Estimates for ideal, clean interfaces

ML-r2SCAN+rVV10 gives the Pm-3m LaB6(111)/R-3m Sb(0001) interface a work of separation of 0.59 J/m².
ML-r2SCAN+rVV10 predicts that the Pnma Cr3C2(101)/P63/mmc CrSb(10-10) interface has a work of separation of 2.6 J/m².